Estimated by a model fitted to DFT

Within estimated HSE06, an O atom at an interstitial site beside a Be interstitial in m-HfO2 (remark: shallow levels aren't counted) is found to have a +2/0 level relative to the VBM of 1.74 eV.
A Ga_C substitution paired with a Si atom occupying a C site in 4H-SiC was studied in ML-predicted HSE06 (remark: shallow levels aren't counted), where its energy of the 0/-1 transition above the valence band top equals 1.66 eV.